Estimated by a model fitted to DFT

Q: What does estimated r²SCAN+rVV10 give for Zr3AlN(021) (Cmcm)/ScB2(10-11) (P6/mmm)?
A: The work of separation is 3.57 J/m².

Q: What does estimated r²SCAN+rVV10 give for Rb2S(111) (Fm-3m)/Li3Sb(111) (Fm-3m)?
A: The work of separation is 0.46 J/m².

Q: What does estimated r²SCAN+rVV10 give for Cs2P3(111) (Fmmm)/BaMg2P2(10-11) (P-3m1)?
A: The work of separation is 0.36 J/m².

Task: estimate the estimated r²SCAN+rVV10 result for Pm-3m HfIr3(111) on Fd-3m LaRu2(111).
Answer: work of separation 3.98 J/m²

Task: estimate the estimated r²SCAN+rVV10 result for SrMg2Sb2(0001) (P-3m1)/BaCu2Se2(101) (Pnma).
Answer: work of separation 0.79 J/m²

Task: estimate the estimated r²SCAN+rVV10 result for Ca3BiN(110) (Pm-3m)/Rb2Se(110) (Fm-3m).
Answer: work of separation 0.54 J/m²

Task: estimate the estimated r²SCAN+rVV10 result for LiO(10-10) (P6_3/mmc)/LaCuO2(01-12) (R-3m).
Answer: work of separation 0.86 J/m²

Task: estimate the estimated r²SCAN+rVV10 result for NbP(103) (I4_1md)/Ru(10-10) (P6_3/mmc).
Answer: work of separation 4.28 J/m²

Task: estimate the estimated r²SCAN+rVV10 result for WC(11-20) (P-6m2)/Al(110) (Fm-3m).
Answer: work of separation 3.62 J/m²

Task: estimate the estimated r²SCAN+rVV10 result for Y2BiO2(101) (I4/mmm)/MgBe2N2(0001) (P-3m1) (remark: this method failed a lab check: work of separation).
Answer: work of separation 0.74 J/m²

Task: estimate the estimated r²SCAN+rVV10 result for Ga(010)/NaTaO3(010) (remark: this method failed a lab check: a work of adhesion's change between two substrates).
Answer: work of separation 0.54 J/m²

Q: What does estimated r²SCAN+rVV10 give for Fd-3m MgCu2(110) on Pm-3n Mo3Ge(110)?
A: The work of separation is 4.76 J/m².

Task: estimate the estimated r²SCAN+rVV10 result for Na(110)/C-terminated Ti3AlC(111) (remark: this method has passed no lab check, and failed one on pairs that react).
Answer: work of separation 1.48 J/m²

Task: estimate the estimated r²SCAN+rVV10 result for BaPd(111) (Cmcm)/RbHoO2(10-14) (R-3m) (remark: this method failed a lab check: work of separation).
Answer: work of separation 0.73 J/m²

Q: What does estimated r²SCAN+rVV10 give for P-3m1 SiTe2(10-10) on Pm-3m TbMg(110)?
A: The work of separation is 1.95 J/m².

Task: estimate the estimated r²SCAN+rVV10 result for TiCoSb(100) (F-43m)/LiCl(100) (Fm-3m).
Answer: work of separation 0.53 J/m²

Task: estimate the estimated r²SCAN+rVV10 result for Ir(111)/VC(110) (remark: this method has passed no lab check, and failed one on pairs that react).
Answer: work of separation 5.15 J/m²

Task: estimate the estimated r²SCAN+rVV10 result for P63/mmc LiNbO2(0001) on Cmc21 Si2N2O(010).
Answer: work of separation 1.14 J/m²

Task: estimate the estimated r²SCAN+rVV10 result for ScGe2(010) (Cmcm)/HfS3(001) (P2_1/m) (remark: this method failed a lab check: work of separation).
Answer: work of separation 1.92 J/m²

Q: What does estimated r²SCAN+rVV10 give for TiAl3(112) (I4/mmm)/Nb3Sn(100) (Pm-3n)?
A: The work of separation is 3.54 J/m².

Task: estimate the estimated r²SCAN+rVV10 result for F-43m InP(110) on P-3m1 MgO2H2(0001).
Answer: work of separation 0.28 J/m²

Q: What does estimated r²SCAN+rVV10 give for ZrB2(10-11) (P6/mmm)/Tm(0001) (P6_3/mmc)?
A: The work of separation is 3.34 J/m².

Task: estimate the estimated r²SCAN+rVV10 result for Co2FeAl(111) (Fm-3m)/PdTe(10-11) (P6_3/mmc).
Answer: work of separation 2.83 J/m²

Task: estimate the estimated r²SCAN+rVV10 result for ThTe(100) (Pm-3m)/GaAs(100) (F-43m) (remark: this method failed a lab check: work of separation).
Answer: work of separation 2.98 J/m²